Estimated by a model fitted to DFT

Crystal  Symmetry  Case  Functional  Remark  Result
zinc-blende AlAs  F-43m  V_As defect and a single Zn atom replacing Al side by side  surrogate HSE06  shallow levels aren't counted  transition level above valence band (+2/0) 0.6 eV
In0.5Ga0.5As, with In and Ga in alternate (001) planes (the real alloy is mostly random)  -  Mg_In substitution next to a vacant indium site  ML-predicted HSE06  shallow levels aren't counted  position of the 0/-2 level above the VBM 0.43 eV
4H-SiC  P63mc  In-on-C substitution adjacent to I occupying one C site  ML-HSE06  -  binding energy (positive if they attract) (I_C(+3) + In_C(-1) → I_C–In_C(+2)) 1.32 eV
Hf0.5Zr0.5O2 in hafnia's polar orthorhombic form, with Hf and Zr in alternate (001) planes  -  Be_Hf-Sc_Hf complex  ML-HSE06  shallow levels aren't counted  +1/0 transition level relative to the CBM (downward) 4.73 eV
wurtzite GaN  -  Cd atom occupying a Ga site paired with an Y atom occupying a Ga site  surrogate HSE06  -  binding energy of the neutral pair 0.04 eV
zinc-blende GaP  -  S on P's site next to W on Ga's site  ML-estimated HSE06  shallow levels aren't counted  ε(+2/+1) − E_V 0.92 eV
α-Al2O3  R-3c  Ga at a site normally held by O paired with a single Li atom replacing Al at nearest-neighbour distance  ML-predicted HSE06  -  binding energy (positive if they attract) (Ga_O(-2) + Li_Al(-2) → Ga_O–Li_Al(-4)) -1.51 eV
α-quartz SiO2  -  boron substituting for silicon next to a Be_i interstitial  surrogate HSE06  shallow levels aren't counted  transition level above valence band (+1/-1) 6.47 eV
ZrSiO4  I41/amd  nearest-neighbor pair of a Ca_Zr substitution and Ag in place of one Si atom  ML-HSE06  -  binding energy of the complex formed via Ag_Si(+1) + Ca_Zr(0) → Ag_Si–Ca_Zr(+1) 0.97 eV
2H-MoS2  P63/mmc  Sr_Mo-V_Mo pair  ML-predicted HSE06  -  binding energy (positive if they attract) (Sr_Mo(-1) + v_Mo(-1) → Sr_Mo–v_Mo(-2)) 2.01 eV
InGaZnO4  P2/m  rhenium replacing an indium atom paired with a selenium atom occupying an oxygen site, an ordered alloy  ML-estimated HSE06  -  neutral binding energy 0.33 eV
wurtzite ZnO  -  substitutional Lu on the Zn sublattice next to substitutional Sn on the Zn sublattice  ML-HSE06  -  binding energy for Lu_Zn(+1) + Sn_Zn(+1) + e⁻ → Lu_Zn–Sn_Zn(+1) 0.04 eV
anatase TiO2  -  nearest-neighbour pair of a vacancy on the Ti sublattice and substitutional Si on the O site  ML-predicted HSE06  shallow levels aren't counted  E(0/-2) − E_VBM 3.57 eV
zinc-blende ZnTe  -  vacancy-mediated S_Te (V_Te partner) with charge +2  ML-estimated HSE06  -  migration barrier 1.47 eV
rutile SnO2  P42/mnm  complex of a single Na interstitial and F on the O sublattice at nearest-neighbour separation  ML-HSE06  -  binding energy (positive if they attract) (F_O(+1) + Na_i(+1) → F_O–Na_i(+2)) -0.32 eV
hexagonal La2O3  -  Mn occupying one La site adjacent to a single Be interstitial  ML-estimated HSE06  -  binding energy (positive if they attract) (between neutral defects) 2.97 eV
B1 MgO  -  complex of a Na_Mg substitution and an Y atom occupying a Mg site  ML-estimated HSE06  -  stabilization energy of the pair in Na_Mg(-1) + Y_Mg(+1) → Na_Mg–Y_Mg(0) 0.43 eV
monoclinic HfO2  -  complex of P on the Hf site and Ti at a Hf site  surrogate HSE06  -  fixed-charge binding energy for P_Hf(+1) + Ti_Hf(0) → P_Hf–Ti_Hf(+1) 0.37 eV
zinc-blende CdTe  -  Ag on Cd's site next to As on Te's site  estimated HSE06  shallow levels aren't counted  0/-1 charge-state transition energy above the VBM 0.62 eV
quartz-type GeO2  -  nearest-neighbour configuration of a single F atom replacing O and an extra Cu atom between lattice sites  ML-HSE06  shallow levels aren't counted  E(+2/0) − E_VBM 3 eV
β-Ga2O3  -  Be at a Ga site paired with an O interstitial  ML-HSE06  -  energy released by the reaction Be_Ga(+1) + O_i(+1) → Be_Ga–O_i(+2) 1.12 eV
CaF2  Fm-3m  extra Cl atom between lattice sites adjacent to Be at an interstitial site  ML-estimated HSE06  shallow levels aren't counted  location of ε(+1/-1) above the valence band edge 7.37 eV
diamond-cubic Ge  Fd-3m  Al occupying one Ge site paired with an extra Ni atom between lattice sites at nearest-neighbour distance  surrogate HSE06  shallow levels aren't counted  thermodynamic charge transition level (0/-1) from the valence band 0.29 eV
zinc-blende InP  -  one As atom in place of a host In atom with a single In vacancy as its nearest neighbour  estimated HSE06  shallow levels aren't counted  +1/0 transition level relative to the CBM (downward) 1.09 eV